Learned estimates of DFT results for known or invented materials (not simulated directly):

We ran ML-r²SCAN+rVV10 on a-Sb51P5Te44 (at.%) (remark: a learned potential made the glass) and found that its tensile modulus is 24 GPa.